Learned estimates of DFT results for known or invented materials (not calculations).

With ML-r2SCAN+rVV10, we obtain for orthorhombic Sr<sub>2</sub>Ta<sub>2</sub>O<sub>7</sub>(010) grown on rhombohedral MoS<sub>2</sub>(0001) (remark: this method failed a lab check) an interfacial work of separation of 0.38 J/m2. Calculations on cubic AgCl(110) grown on stannite-type Ag<sub>2</sub>ZnSnS<sub>4</sub>(001) with ML-r2SCAN+rVV10 (remark: this method failed a lab check) yield an interfacial work of separation of 0.71 J/m2. Calculations on monoclinic LaNbO<sub>4</sub>(010) grown on cubic SrTiO<sub>3</sub>(110) with ML-r2SCAN+rVV10 (remark: this method failed a lab check) yield an interfacial work of separation of 1.30 J/m2. Calculations on orthorhombic CaAg(010) grown on tetragonal CdAs<sub>2</sub>(100) with ML-r2SCAN+rVV10 (remark: this method failed a lab check) yield an interfacial work of separation of 1.52 J/m2. With ML-r2SCAN+rVV10, we obtain for full-Heusler Co<sub>2</sub>FeAl(110) grown on orthorhombic AlInN<sub>2</sub>(010) [wurtzite (10-10)] (remark: this method failed a lab check) an interfacial work of separation of 2.55 J/m2. With ML-r2SCAN+rVV10, we obtain for monoclinic Ti<sub>8</sub>Se<sub>3</sub>(20-1) grown on pyroxene-type BiGaO<sub>3</sub>(001) (remark: this method failed a lab check) an interfacial work of separation of 2.87 J/m2. With ML-r2SCAN+rVV10, we obtain for rhombohedral NaTmS<sub>2</sub>(0001) grown on tetragonal NbP(101) (remark: this method failed a lab check) an interfacial work of separation of 0.52 J/m2. Calculations on hexagonal Ti<sub>2</sub>GaC(10-10) grown on cation-ordered rock-salt Li<sub>3</sub>NbO<sub>4</sub>(110) with ML-r2SCAN+rVV10 (remark: this method failed a lab check) yield an interfacial work of separation of 0.98 J/m2. With ML-r2SCAN+rVV10, we obtain for hexagonal Mg(0001) grown on hexagonal InGaO<sub>3</sub>(10-10), coincidence cell 2 (remark: this method failed a lab check) an interfacial work of separation of 1.82 J/m2. Calculations on orthorhombic Nb<sub>2</sub>C(201) grown on orthorhombic Si<sub>2</sub>N<sub>2</sub>O(110) with ML-r2SCAN+rVV10 (remark: this method failed a lab check) yield an interfacial work of separation of 2.64 J/m2. Calculations on orthorhombic LaGaO<sub>3</sub>(110) grown on cubic PbSe(111), coincidence cell 2 with ML-r2SCAN+rVV10 (remark: this method failed a lab check) yield an interfacial work of separation of 0.63 J/m2. Calculations on cubic PbTe(111) grown on cubic BP(110) with ML-r2SCAN+rVV10 (remark: this method failed a lab check) yield an interfacial work of separation of 0.47 J/m2. Calculations on tetragonal BiOCl(001) grown on cubic SrF<sub>2</sub>(111) with ML-r2SCAN+rVV10 (remark: this method failed a lab check) yield an interfacial work of separation of 0.26 J/m2. Calculations on I4/mmm Sr2ZnN2(001) on R-3m NaHoS2(10-14) with ML-r2SCAN+rVV10 (remark: this method failed a lab check) yield an interfacial work of separation of 1.06 J/m2. Calculations on monoclinic TaSb<sub>2</sub>(20-1) grown on rhombohedral double perovskite Ba<sub>2</sub>BiSbO<sub>6</sub>(11-20), coincidence cell 2 with ML-r2SCAN+rVV10 (remark: this method failed a lab check) yield an interfacial work of separation of 0.91 J/m2. With ML-r2SCAN+rVV10, we obtain for F-43m GaSb(100) on R-3 MgTiO3(0001) (remark: this method failed a lab check) an interfacial work of separation of 0.76 J/m2.